Machine-learning estimates for known or invented materials (not calculations).

compound  space group  theory  hole effective mass m_h* [mₑ]
Ba₃ZnTiWO₉  #186  ML-r2SCAN meta-GGA  3.6
beta-NaFeO2-type magnesium tin nitride  -  ML-r2SCAN meta-GGA  1.54
C8H15FN2O  P-1  ML-r2SCAN+rVV10  10.7
Ca2B5O9F·H2O  P1  ML-r2SCAN meta-GGA  8.7
Cs₂LiCl₃  #62  ML-r2SCAN+rVV10  6.1
C2H4N2O4  I-42m  ML-r2SCAN+rVV10  6.0
BaHf(CN2)3  R3  ML-r2SCAN meta-GGA  2.06
WO2F2  Pmc21  ML-r2SCAN meta-GGA  2.29
NaPaSiAg2Te5Se  I4mm  ML-r2SCAN+rVV10  0.57
GeCa₂ReO₆  #87  ML-r2SCAN meta-GGA  2.29
PbMg₂HfO₆  #146  ML-r2SCAN meta-GGA  4.0
Ba2OF2  P42/mcm  ML-r2SCAN meta-GGA  3.9
LaAgGe₂S₆  #15  ML-r2SCAN meta-GGA  1.60
BeNiF₄  #5  ML-r2SCAN+U  14.8
C₁₆H₁₅Ta₃O  #2  ML-r2SCAN+rVV10  10.2
PbLaVO₄  #9  ML-r2SCAN+U  3.3
C₄H₂Cl₂N₄O₃  #14  ML-r2SCAN meta-GGA  7.9
AgLiP₂O₆  #15  ML-r2SCAN meta-GGA  10.9
O₆H₅As₅  #25  ML-r2SCAN+rVV10  2.00
C₁₀H₁₈Cl₂K₂O₄Zn  #15  ML-r2SCAN+rVV10  15.1
zinc gallium sulfide  #111  ML-r2SCAN meta-GGA  0.92
TlTiSbO₆  #15  ML-r2SCAN+U  3.6
KBaHfTaO₆  #216  ML-r2SCAN meta-GGA  2.23
C₁₂H₁₁IN₂O  #9  ML-r2SCAN+rVV10  7.8